Rough figures, taken from calculations and perturbed at random.

Using approximate HSE06, we find that the transition level below conduction band (+5/+4) for Hᵢ-N_O in rhombohedral perovskite LaAlO₃ is about 5.14 eV.
Note that the approximate HSE06 transition level below conduction band (+1/0) for Cuᵢ-Zn_Si in diamond cubic Si is 0.75 eV.
With exchange and correlation described by approximate HSE06, the transition level below conduction band (-3/-5) for v_Be-B_Be in wurtzite BeO (P6₃mc) (remark: some electrons of B_Be–v_Be(-5) may be the host's own; B_Be–v_Be(-5) may not be converged) is 0.25 eV.
At the approximate HSE06 level, the transition level below conduction band (0/-1) for v_La in hexagonal La₂O₃ (P3̄m1) (remark: the host may rearrange around v_La(0); the host may rearrange around v_La(-1)) is 4.33 eV.
Q: What is the approximate HSE06 transition level below conduction band (0/-2) for Ga_Ti-Al_Ti in rutile TiO₂ (P4₂/mnm) (remark: sensitive to the host's soft mode)? A: about 2.6 eV.
This section concerns Ge_Y-Ca_Y in cubic Y₂O₃ (Ia3̄), whose transition level below conduction band (+2/+1) in approximate HSE06 is about 5.17 eV.
In this work, the transition level below conduction band (+4/+3) for Zn_Ga-N_O in InGaZnO₄ (P2/m, ordered arrangement of the alloy atoms) (remark: the host may rearrange around N_O–Zn_Ga(+4); N_O–Zn_Ga(+4) may not be converged; N_O–Zn_Ga(+3) may not be converged) at the approximate HSE06 level is 2.53 eV.
Applied to S_C-Ga_Si in 4H-SiC, approximate HSE06 gives the transition level below conduction band (+1/0) as about 0.14 eV.
The approximate HSE06 number for the transition level below conduction band (+1/0) of Sr_Zr-Ca_Zr in monoclinic ZrO₂ (P2₁/c) (remark: the host may rearrange around Ca_Zr–Sr_Zr(+1); a lower state of Ca_Zr–Sr_Zr(+1) may be missing; the host may rearrange around Ca_Zr–Sr_Zr(0)) is 4.32 eV.
What does approximate HSE06 give for the transition level below conduction band (-2/-3) of v_W in 2H-WSe₂? -0.18 eV.
For Si_B-Mg_B in c-BN, we find the approximate HSE06 transition level below conduction band (+1/0) to be 5.37 eV.
If you need the transition level below conduction band (0/-1) for Nb_Mo-Cl_S in molybdenite (MoS₂) (P6₃/mmc), approximate HSE06 gives 0.5 eV.
